These calculated values have been blurred a little, so none is exact

Q: What does approximate HSE06 give for the +4 state of Zr interstitial in wurtzite ZnO (remark: In r2SCAN another form that isn't compact lies up to 0.4 eV below the one that the barrier counts from)?
A: The long-range migration barrier (within the (0 0 1) plane) is 1.32 eV.

Q: What does approximate HSE06 give for Sn on the Ge sublattice paired with Sn at a site normally held by Ge at nearest-neighbour distance in Ge-I?
A: The binding energy (attraction positive) for Sn_Ge(0) + Sn_Ge(0) → Sn_Ge–Sn_Ge(0) is -0.09 eV.

Task: estimate the approximate HSE06 result for C at a N site paired with a Sc atom occupying a Ga site in wurtzite GaN.
Answer: pair binding energy at total charge 0 -0.15 eV

Task: estimate the approximate HSE06 result for the Si-on-Ga substitution with a single S atom replacing As as its nearest neighbour in zinc-blende GaAs.
Answer: binding energy (positive if they attract) (Fermi level at the valence band's top) -0.73 eV

Task: estimate the approximate HSE06 result for P substituting for Si beside B in place of one Si atom in 3C-SiC.
Answer: binding energy with pair and constituents neutral 2.5 eV

Task: estimate the approximate HSE06 result for Hf on interstitial sites carrying total charge +4 in InP (F-43m) (zinc-blende).
Answer: migration barrier (in all three dimensions) 2.6 eV

Task: estimate the approximate HSE06 result for the Be_Al-Be_Al complex in 2H-AlN.
Answer: equilibrium binding energy at mid-gap -0.53 eV

Q: What does approximate HSE06 give for the Al_Zn-H_i pair in zinc-blende ZnSe?
A: The charge-neutral pair binding energy is 2.6 eV.

Task: estimate the approximate HSE06 result for Si at a Ga site beside O on the P site in zinc-blende GaP (remark: O_P–Si_Ga(-2) has rearranged away from the named sites).
Answer: energy lowering upon pairing, O_P(-1) + Si_Ga(+1) + 2 e⁻ → O_P–Si_Ga(-2) 1.53 eV

Task: estimate the approximate HSE06 result for nitrogen at an oxygen site next to silicon on the aluminum site in α-Al2O3 (R-3c).
Answer: +3/+2 charge-state transition energy above the VBM 0.18 eV

Task: estimate the approximate r2SCAN result for He_int in Ta (Im-3m) (bcc).
Answer: hopping barrier for long-range diffusion (in all three dimensions) 0.01 eV

Task: estimate the approximate HSE06 result for the 1NN complex of a single F atom replacing O with the La-on-Zr substitution in zircon (ZrSiO4) (remark: F_O–La_Zr(-2) has rearranged away from the named sites; the host may rearrange around F_O–La_Zr(-2)).
Answer: ε(0/-2) − E_V 5.88 eV

Q: What does approximate HSE06 give for a Ga_Zn substitution paired with a vacant zinc site in crystalline InGaZnO4, with Ga and Zn ordered in rows (remark: the host may rearrange around Ga_Zn–v_Zn(+2); a lower state of Ga_Zn–v_Zn(+2) may be missing)?
A: The location of ε(+2/-1) above the valence band edge is 0.83 eV.

Q: What does approximate HSE06 give for a vacant Mo site in 2H-MoS2 (P63/mmc)?
A: The energy of the -1/-2 transition above the valence band top is 1.44 eV.

Task: estimate the approximate HSE06 result for the Y_Hf substitutional defect and La at a site normally held by Zr side by side in Hf0.5Zr0.5O2 in hafnia's polar orthorhombic form, with Hf and Zr in alternate (001) planes.
Answer: thermodynamic charge transition level (0/-2) from the valence band 1.13 eV

Q: What does approximate HSE06 give for W occupying one Hf site immediately neighbouring substitutional La on the Hf site in m-HfO2 (remark: some electrons of La_Hf–W_Hf(-4) may be the host's own; some electrons of W_Hf(-3) may be the host's own)?
A: The Fermi-level-dependent binding energy at the conduction band's bottom is 0.21 eV.

Q: What does approximate r2SCAN give for migration of interstitial P in Cu2O (Pn-3m) (cuprite, charge +1) (remark: At the highest saddle the closed shell isn't the lowest electronic state)?
A: The migration barrier (in all three dimensions) is 1.55 eV.

Q: What does approximate HSE06 give for an extra H atom between lattice sites adjacent to one H atom in an interstitial position in diamond cubic Si?
A: The reaction energy gain for H_i(-1) + H_i(+1) → H_i–H_i(0) is 2.57 eV.

Task: estimate the approximate HSE06 result for Ga on Ge's site next to Ga on Ge's site in rutile GeO2 (P42/mnm).
Answer: transition level above valence band (-1/-2) 0.85 eV

Q: What does approximate HSE06 give for Zn at an In site next to Zn substituting for In in bixbyite In2O3?
A: The E(0/-2) − E_VBM is 2.02 eV.

Q: What does approximate HSE06 give for a vacancy of Ge next to a vacancy of Si in zinc-blende SiGe (an ordered alloy) (remark: v_Ge–v_Si can rearrange into a lower defect; v_Ge(0) can rearrange into a lower defect)?
A: The binding energy (positive if they attract) (v_Ge(0) + v_Si(+1) → v_Ge–v_Si(+1)) is 1.96 eV.

Q: What does approximate r2SCAN give for the Au_Ti-V_Ti pair in TiC (Fm-3m) (rock-salt) (remark: The search reached its limit of time before it had tried every likely hop, so a lower path is likelier than usual; The C atoms round a vacancy of Ti can bond to each other in many ways, of which a search meets only some)?
A: The migration barrier (in all three dimensions) is 6.75 eV.

Q: What does approximate r2SCAN give for C(O) diffusing via V(O) in charge state 0 in garnet Y3Al5O12?
A: The kinetic barrier to long-range diffusion (in all three dimensions) is 2.36 eV.

Q: What does approximate HSE06 give for the Sn_Si-Na_i pair in α-quartz SiO2 (P3221) (remark: the host may rearrange around Sn_Si–Na_i(-1); the host may rearrange around Na_i(-1))?
A: The equilibrium binding energy at the conduction band's bottom is 2.38 eV.

Task: estimate the approximate HSE06 result for the La_Sr-Nb_Ti complex in tetragonal SrTiO3 (remark: sensitive to the host's soft mode; the perfect host can distort, which the reference lacks).
Answer: defect-pair binding energy for La_Sr(+1) + Nb_Ti(+1) → La_Sr–Nb_Ti(+2) -0.07 eV

Q: What does approximate r2SCAN give for Zr migration by the vacancy mechanism in TaN (P-6m2) (WC-type, on Ta's site, paired with a vacancy of Ta)?
A: The migration barrier (in all three dimensions) is 4.23 eV.

Task: estimate the approximate HSE06 result for C replacing an O atom in monoclinic ZrO2 (P21/c).
Answer: location of ε(+3/-2) above the valence band edge 3.26 eV

Q: What does approximate HSE06 give for a complex of the Li_Be substitutional defect and the Li-on-Be substitution at nearest-neighbour separation in wurtzite BeO?
A: The transition level above valence band (0/-1) is 1.06 eV.

Task: estimate the approximate HSE06 result for the nearest-neighbour configuration of substitutional Ca on the Y site and one N atom in place of a host O atom in cubic Y2O3.
Answer: energy gain upon Ca_Y(-1) + N_O(+4) → Ca_Y–N_O(+3) 2.02 eV

Task: estimate the approximate HSE06 result for a S atom occupying a C site beside S on the C site in C (Fd-3m) (remark: S_C–S_C(+3) may not be converged).
Answer: binding energy (attraction positive) for S_C(+1) + S_C(+2) → S_C–S_C(+3) -2.23 eV

Q: What does approximate HSE06 give for a complex of a Ge atom occupying a Si site and Mg in place of one Si atom in beta-Si3N4 (P63/m)?
A: The transition level below conduction band (0/-1) is 5.06 eV.

Task: estimate the approximate HSE06 result for the Y-on-Hf substitution and one H atom in an interstitial position side by side in HfSiO4 (I41/amd).
Answer: +1/0 charge-state transition energy above the VBM 0.31 eV